Properties predicted by machine learning for known or invented materials (not simulated directly):

According to ML-r2SCAN meta-GGA, a-SiO2-HfO2-Ta2O5 (molar ratio 62.6:27.5:9.9) (remark: a learned potential made the glass) has a static dielectric constant ε_0 of 7.6.
At the ML-r2SCAN with HSE06 band edges level, a Li-on-Sr substitution in As4 Cu2 Mg2 Sr3 (P-3m1, No. 164) (in the growth environment that most promotes this defect) (remark: further charges may be stable) shows a midgap formation energy of 0.12 eV.